Values estimated by a neural network (not first-principles results).

* Al2Ge2S7 (Pmn21), neutral S vacancy, S-rich: ML-r²SCAN+rVV10 E_f 1.39 eV
* TaBi2AsO8 (Pbcn), neutral O vacancy, O-rich: ML-r²SCAN E_f 2.86 eV
* ZrFeF6 (R-3), neutral Fe vacancy, in the iron-rich limit: ML-r²SCAN+U E_f 3.38 eV
* PdSr2Se (I41/amd), neutral Pd vacancy, in the palladium-rich limit: ML-r²SCAN E_f 0.67 eV
* C6Sc5N9 (R-3m), neutral N vacancy, in the nitrogen-rich limit: ML-LDA E_f 2.90 eV
* Sc3BiN (Pm-3m), neutral Sc vacancy, Sc-rich: ML-r²SCAN E_f 0.09 eV
* Ti2Sc7N6 (P-31m), neutral N vacancy, in the nitrogen-rich limit: ML-r²SCAN+rVV10 E_f 4.87 eV
* CuLaOS (P4/nmm), neutral S vacancy, in the sulfur-rich limit: ML-r²SCAN E_f 3.06 eV
* Y4AgB2Ga3 (R-3m), neutral Y vacancy, in the yttrium-rich limit: ML-r²SCAN E_f 3.02 eV
* GaVC2 (C2/c), neutral C vacancy, C-rich: ML-r²SCAN E_f -0.12 eV
* C2H4O2N2 (P21/c), neutral O vacancy, O-rich: ML-r²SCAN E_f 2.83 eV
* Pd9Ir3Ca2 (Cmcm), neutral Pd vacancy, in the palladium-rich limit: ML-r²SCAN E_f 0.88 eV
* AlZr4N3 (P63/mmc), neutral N vacancy, N-rich: ML-r²SCAN E_f 3.72 eV
* RhIr2Ti (P4/mmm), neutral Ti vacancy, in the titanium-rich limit: ML-r²SCAN E_f 5.39 eV
* SrBa3O3 (R3m), neutral O vacancy, in the oxygen-rich limit: ML-r²SCAN E_f 6.39 eV
* ordered Cs0.4Na0.6AuS (Ccce), neutral Na vacancy, in the sodium-rich limit: ML-r²SCAN E_f 3.19 eV
* Sc7Co12Au5 (P-43m), neutral Au vacancy, Au-rich: ML-r²SCAN E_f 1.62 eV
* Ni2Sr2N5 (C2/m), neutral N vacancy, in the nitrogen-rich limit: ML-r²SCAN E_f 0.73 eV
* Zn4Pt2Sm (I4/mmm), neutral Zn vacancy, in the zinc-rich limit: ML-r²SCAN E_f 0.91 eV
* In2Ti4BN (P-3m1), neutral N vacancy, in the nitrogen-rich limit: ML-r²SCAN E_f 4.78 eV
* Ta8Y8Nd3Sr13O48 (F-43m), neutral O vacancy, in the oxygen-rich limit: ML-r²SCAN E_f 6.43 eV
* Zn8Ga4Ca (I4/mmm), neutral Zn vacancy, in the zinc-rich limit: ML-r²SCAN E_f 0.03 eV
* LaMnGe (Pnma), neutral La vacancy, La-rich: ML-r²SCAN E_f 2.92 eV
* Mg2SiO4 (P4122), neutral O vacancy, O-rich: ML-r²SCAN E_f 6.84 eV
* CaK4Cl6 (R-3c), neutral K vacancy, in the potassium-rich limit: ML-r²SCAN+rVV10 E_f 5.73 eV
* Y2AlTe (Cmcm), neutral Al vacancy, Al-rich: ML-r²SCAN E_f 2.38 eV
* ordered In0.875Al0.125Sb (F-43m), neutral In vacancy, in the indium-rich limit: ML-r²SCAN+rVV10 E_f 2.49 eV
* NbTiGePO9 (P3121), neutral O vacancy, in the oxygen-rich limit: ML-r²SCAN E_f 3.47 eV
* IrNiY2 (P21/m), neutral Ni vacancy, in the nickel-rich limit: ML-r²SCAN E_f 0.80 eV
* SnLa2F8 (C2/m), neutral Sn vacancy, in the tin-rich limit: ML-r²SCAN E_f 3.81 eV
* ordered Ga2Sn0.25Si1.75O7 (P1), neutral O vacancy, in the oxygen-rich limit: ML-r²SCAN+U E_f 4.16 eV
* MnGd2Ge (Fm-3m), neutral Gd vacancy, in the gadolinium-rich limit: ML-r²SCAN E_f 1.62 eV